# Neural-network predictions (not simulated directly)

With ML-r2SCAN, we obtain for Sr and Ir on each other's sites in SrIrBe [P4/nmm] (charge: 0) a ΔE for site exchange of a nearby atom pair of 4.90 eV. With ML-r2SCAN, we obtain for Ga/Cu site exchange in CaCu2Ga2 [P4/nmm, #129] (charge: 0) a ΔE for site exchange of a nearby atom pair of 0.25 eV. With ML-r2SCAN, we obtain for B/Ga site exchange in Ga7BN8 [Cm, #8] (charge: 0) a ΔE for site exchange of a nearby atom pair of -0.30 eV. With ML-r2SCAN, we obtain for Ni and Ta on each other's sites in TaNiGa [F-43m] (charge: 0) a ΔE for site exchange of a nearby atom pair of 3.51 eV. With ML-r2SCAN, we obtain for Cd/Ge site exchange in Cd3Ge5As10Pb2 [P4/n, #85] (charge: 0) a ΔE for site exchange of a nearby atom pair of 0.71 eV. With ML-r2SCAN, we obtain for Zn/Zr site exchange in Ca2ZrZn12Pd [P-3m1, #164] (charge: 0) a ΔE for site exchange of a nearby atom pair of 1.17 eV. With ML-r2SCAN, we obtain for Cu/Mn site exchange in wurtz-stannite Cu2MnSiSe4 (charge: 0) a ΔE for site exchange of a nearby atom pair of 0.22 eV. Calculations on Ca and Sn on each other's sites in CaSnF5 [C2/c] (charge: 0) with ML-r2SCAN+U yield a ΔE for site exchange of a nearby atom pair of 0.75 eV. With ML-r2SCAN, we obtain for Mg/Cu site exchange in MgCu [Pm-3m, #221] (charge: 0) a ΔE for site exchange of a nearby atom pair of 1.02 eV. With ML-r2SCAN, we obtain for C/N site exchange in Ga8C3N4 [R-3m, #166] (charge: 0) a ΔE for site exchange of a nearby atom pair of -0.68 eV. Calculations on Sr/Si site exchange in SrSi2O5 [P-1, #2] (charge: 0) with ML-r2SCAN yield a ΔE for site exchange of a nearby atom pair of 6.53 eV. Calculations on Pd/Rh site exchange in Ba2RhPdIn4 [Amm2, #38] (charge: 0) with ML-r2SCAN yield a ΔE for site exchange of a nearby atom pair of 0.21 eV. Calculations on Sn and Y on each other's sites in La12YSn3 [P4/mmm] (charge: 0) with ML-r2SCAN yield a ΔE for site exchange of a nearby atom pair of 0.53 eV. Calculations on Ge/Te site exchange in Ge24Te21SO2 [R3m, #160] (charge: 0) with ML-r2SCAN+rVV10 yield a ΔE for site exchange of a nearby atom pair of 1.05 eV. With ML-r2SCAN, we obtain for Al/Gd site exchange in Gd3AlO6 [Cmc21, #36] (charge: 0) a ΔE for site exchange of a nearby atom pair of 2.85 eV. With ML-r2SCAN, we obtain for Pt/Al site exchange in Al8Fe9Si4Pt3 [P4/mmm, #123] (charge: 0) a ΔE for site exchange of a nearby atom pair of 1.20 eV. With ML-r2SCAN, we obtain for Al/Mn site exchange in beta-Mn3Al9Si (charge: 0) a ΔE for site exchange of a nearby atom pair of 1.34 eV. Calculations on Sb/Ga site exchange in Ga8Sb7N [F-43m, #216] (charge: 0) with ML-r2SCAN yield a ΔE for site exchange of a nearby atom pair of 1.35 eV. With ML-r2SCAN, we obtain for In/Pd site exchange in B2 PdIn (charge: 0) a ΔE for site exchange of a nearby atom pair of 1.56 eV. Calculations on Y/Eu site exchange in EuY2O4 [Fd-3m, #227] (charge: 0) with ML-r2SCAN yield a ΔE for site exchange of a nearby atom pair of 1.12 eV. With ML-r2SCAN, we obtain for W/Ni site exchange in WNiP [P-62m, #189] (charge: 0) a ΔE for site exchange of a nearby atom pair of 1.38 eV. With ML-r2SCAN, we obtain for Mn/Sc site exchange in Sc5Mn3N8 [R-3m, #166] (charge: 0) a ΔE for site exchange of a nearby atom pair of 0.43 eV. Calculations on P and S on each other's sites in FePS4 [P-1] (charge: 0) with ML-r2SCAN+rVV10 yield a ΔE for site exchange of a nearby atom pair of 3.37 eV. Calculations on Sb/Fe site exchange in Sb3FeO7 [P21, #4] (charge: 0) with ML-r2SCAN+U yield a ΔE for site exchange of a nearby atom pair of 1.07 eV. Calculations on Ta/Sc site exchange in Ta4ScC4 [I4/m, #87] (charge: 0) with ML-r2SCAN yield a ΔE for site exchange of a nearby atom pair of 0.61 eV. With ML-r2SCAN, we obtain for As/Al site exchange in Al3Sb2As [R-3m, #166] (charge: 0) a ΔE for site exchange of a nearby atom pair of 2.96 eV. With ML-r2SCAN, we obtain for In/Pd site exchange in Pd3InO6 [Cmmm, #65] (charge: 0) a ΔE for site exchange of a nearby atom pair of 0.39 eV. Calculations on Ge/Sn site exchange in ordered Sn0.25Ge0.75Se [R3m, #160] (charge: 0) with ML-r2SCAN+rVV10 yield a ΔE for site exchange of a nearby atom pair of -0.06 eV. With ML-r2SCAN, we obtain for Sr/Ir site exchange in Sr2IrSn8 [P4/mmm, #123] (charge: 0) a ΔE for site exchange of a nearby atom pair of 2.81 eV. With ML-r2SCAN, we obtain for Ge/Ir site exchange in GeIr2S4 [Fd-3m, #227] (charge: 0) a ΔE for site exchange of a nearby atom pair of 2.04 eV. With ML-r2SCAN, we obtain for Ca/Sr site exchange in ordered Ca0.2Sr0.8O [C2/m, #12] (charge: 0) a ΔE for site exchange of a nearby atom pair of 0.00 eV. Calculations on As and Pt on each other's sites in PtAs [P-3m1] (charge: 0) with ML-r2SCAN yield a ΔE for site exchange of a nearby atom pair of 2.25 eV.